Estimated by a model fitted to DFT

At the ML-r²SCAN+rVV10 level, SnO2(101) on BaF2(110) shows an ideal work of separation of 0.96 J/m2. At the ML-r²SCAN+rVV10 level, ThRh3(111) on ScSb(100) shows an ideal work of separation of 2.35 J/m2. At the ML-r²SCAN+rVV10 level, YNi2(100) on Co2FeSi(111) shows an ideal work of separation of 4.22 J/m2. According to ML-r²SCAN+rVV10, I4/mcm Co2B(101) on Fm-3m PbF2(110) (remark: this method failed a lab check: work of separation) has an ideal work of separation of 1.01 J/m2. At the ML-r²SCAN+rVV10 level, Nb21S8(100) on Se(10-10) (remark: this method failed a lab check: work of separation) shows an ideal work of separation of 2.8 J/m2. According to ML-r²SCAN+rVV10, FeCo(110) on Ta2C(10-10) has an ideal work of separation of 5.24 J/m2. At the ML-r²SCAN+rVV10 level, cubic CdS(111)A on Bi2Se3(0001) shows an ideal work of separation of 0.35 J/m2. At the ML-r²SCAN+rVV10 level, Nb2AlC(0001) on SrGa4(101) shows an ideal work of separation of 3.43 J/m2. At the ML-r²SCAN+rVV10 level, Im-3m Li(110) on Immm Nb3B4(101) shows an ideal work of separation of 2.61 J/m2. According to ML-r²SCAN+rVV10, Li(100) on ScAlO3(100) (remark: this method failed a lab check: work of separation) has an ideal work of separation of 1.38 J/m2. At the ML-r²SCAN+rVV10 level, TaSe3(10-2) on Ru(0001) shows an ideal work of separation of 2 J/m2. According to ML-r²SCAN+rVV10, Cu2ZnGeS4(001) on TmOI(001) has an ideal work of separation of 0.38 J/m2.